amorphous As49Ge23Si28 was studied in ML-r²SCAN with HSE06's shift (remark: a learned potential made the glass; this method failed a lab check), where its estimated Tauc band gap equals 0.96 eV.

Ca2Sb2O7 (001) in No. 4 was studied in ML-DFT-r2SCAN, where its γ_surf equals 1.34 J m⁻².

The (112) surface of MnTi4O10 in I41/a was studied in ML-DFT-r2SCAN, where its γ_surf equals 0.98 J m⁻².

The (001) surface plane of La-Mg-Ni compound LaMgNi2 in No. 62 was studied in ML-RPBE, where its DFT-RPBE adsorption energy E_ads of N equals -0.69 eV.